Calculated results with some random noise added

compound; symmetry; case; method; remark; result
wurtzite GaN; -; As on N's site next to Si on Ga's site; approximate HSE06; -; binding energy (positive if they attract) (between neutral defects) 0.13 eV
crystalline InGaZnO4, with Ga and Zn ordered in rows; -; Mg_Zn-F_i complex; approximate HSE06; "Mg_Zn–F_i can rearrange into a lower defect; F_i can rearrange into a lower defect"; binding energy (positive if they attract) (Mg_Zn(0) + F_i(0) → Mg_Zn–F_i(0)) 0.41 eV
silicon; -; N_i-O_i complex; approximate HSE06; -; binding energy (positive if they attract) (between neutral defects) 1.12 eV
bixbyite In2O3; -; nitrogen substituting for oxygen beside aluminum at an indium site; approximate HSE06; the host may rearrange around Al_In–N_O(+4); binding energy for Al_In(0) + N_O(+4) → Al_In–N_O(+4) 0.96 eV
diamond-cubic Ge; Fd-3m; one H atom in an interstitial position and the Bi-on-Ge substitution on neighbouring sites; approximate HSE06; -; charge-conserving binding energy for Bi_Ge(+1) + H_i(-1) → Bi_Ge–H_i(0) 0.69 eV
monoclinic ZrO2; -; nearest-neighbour configuration of Cl at a site normally held by O and one Nb atom in place of a host Zr atom; approximate HSE06; -; binding energy (positive if they attract) (Cl_O(+1) + Nb_Zr(-1) → Cl_O–Nb_Zr(0)) 1.12 eV
beta-Si3N4; -; nearest-neighbour configuration of one Mg atom in place of a host Si atom and substitutional C on the Si site; approximate HSE06; -; binding energy (positive if they attract) (C_Si(0) + Mg_Si(-2) → C_Si–Mg_Si(-2)) -0.16 eV
monoclinic HfO2; -; Mg on Hf's site next to Zr on Hf's site; approximate HSE06; "the host may rearrange around Mg_Hf–Zr_Hf(+1); a lower state of Mg_Hf–Zr_Hf(+1) may be missing; the host may rearrange around Mg_Hf(+1)"; fixed-charge binding energy for Mg_Hf(+1) + Zr_Hf(0) → Mg_Hf–Zr_Hf(+1) 0.11 eV
β-Ga2O3; C2/m; F_O-H_i pair; approximate HSE06; -; reaction energy gain for F_O(+1) + H_i(+1) → F_O–H_i(+2) -0.29 eV
bulk 2H-WS2; -; Mo at a W site beside Cl substituting for S; approximate HSE06; -; neutral complex dissociation energy 0.49 eV
corundum (Al2O3); -; Zn on the Al sublattice adjacent to the Zn-on-Al substitution; approximate HSE06; -; binding energy for all-neutral constituents -0.01 eV
MgO; Fm-3m; substitutional N on the O site adjacent to one H atom in an interstitial position; approximate HSE06; -; E_B (neutral) 5.47 eV
HfZrO4; Pc; Y in place of one Zr atom beside a C atom occupying an O site, an ordered alloy; approximate HSE06; the host may rearrange around C_O(+4); Fermi-level-dependent binding energy at mid-gap 0.59 eV
alpha-SnO; P4/nmm; first-neighbour pair formed by the In_Sn substitutional defect and K substituting for Sn; approximate HSE06; -; binding energy, neutral complex from neutral partners 0.32 eV
HfSiO4; I41/amd; vacancy left by a missing O atom directly beside a single Si atom replacing Hf; approximate HSE06; some electrons of v_O(-3) may be the host's own; binding energy at E_F = the conduction band's bottom -1.54 eV
rutile GeO2; -; complex of a single Si atom replacing Ge and F occupying one O site at nearest-neighbour separation; approximate HSE06; -; binding energy (positive if they attract) (F_O(+1) + Si_Ge(0) → F_O–Si_Ge(+1)) 0.19 eV
zinc-blende SiGe; -; C atom occupying a Si site next to a vacancy on the Si site, an ordered alloy; approximate HSE06; "C_Si–v_Si(0) can rearrange into a lower defect; C_Si–v_Si can rearrange into a lower defect; C_Si(0) can rearrange into a lower defect"; binding energy (positive if they attract) (C_Si(0) + v_Si(0) → C_Si–v_Si(0)) 0.08 eV
alpha-quartz SiO2; P3221; As replacing a Si atom next to an As atom occupying a Si site; approximate HSE06; -; binding energy associated with As_Si(+1) + As_Si(+1) → As_Si–As_Si(+2) -1.6 eV
4H-SiC; -; interstitial C beside a Ge_Si substitution; approximate HSE06; -; energy released by the reaction Ge_Si(0) + C_i(+1) → Ge_Si–C_i(+1) -0.31 eV
zinc-blende GaAs; F-43m; complex of the Cu-on-Ga substitution and one Si atom in place of a host As atom at nearest-neighbour separation; approximate HSE06; Cu_Ga–Si_As can rearrange into a lower defect; reaction energy gain for Cu_Ga(-1) + Si_As(-1) → Cu_Ga–Si_As(-2) 0.09 eV
bixbyite Sc2O3; -; N on O's site next to Zr on Sc's site; approximate HSE06; -; binding energy of the pair in charge state +1 0.46 eV
zinc-blende GaSb; -; H at an interstitial site paired with the Be-on-Ga substitution at nearest-neighbour distance; approximate HSE06; -; binding energy in the neutral charge state 1.39 eV
wurtzite ZnO; -; Ag_Zn-Zn_i complex; approximate HSE06; -; complex binding energy for total charge +1 2.67 eV
cuprite Cu2O; -; nearest-neighbour pair of Mg on the Cu sublattice and a vacancy left by a missing O atom; approximate HSE06; the host may rearrange around Mg_Cu(-1); defect-pair binding energy for Mg_Cu(-1) + v_O(0) → Mg_Cu–v_O(-1) -0.01 eV
C; Fd-3m; nearest-neighbor pair of a C_i interstitial and S replacing a C atom; approximate HSE06; -; binding energy of the pair in charge state +1 2.72 eV
zinc-blende GaP; F-43m; vacancy left by a missing P atom as a nearest neighbour of Te at a site normally held by P; approximate HSE06; "Te_P–v_P can rearrange into a lower defect; v_P can rearrange into a lower defect"; complex binding energy, Te_P(+1) + v_P(+1) → Te_P–v_P(+2) -0.13 eV
w-AlN; -; nearest-neighbor pair of a nitrogen vacancy and zirconium at an aluminum site; approximate HSE06; -; neutral-state association energy 2.12 eV
h-BN; P63/mmc; magnesium at a boron site next to a hydrogen interstitial; approximate HSE06; -; binding energy (positive if they attract) (between neutral defects) 5.48 eV